Estimated by a model fitted to DFT

ML-estimated HSE06 predicts that the B_Al substitutional defect directly beside the Ca-on-Al substitution in α-Al2O3 has a binding energy associated with B_Al(+1) + Ca_Al(+1) → B_Al–Ca_Al(+2) of 0.78 eV.
surrogate HSE06 gives Ba substituting for Hf paired with P in place of one Hf atom in monoclinic HfO2 (space group P21/c) a binding energy of the complex formed via Ba_Hf(-2) + P_Hf(+1) → Ba_Hf–P_Hf(-1) of 1.6 eV.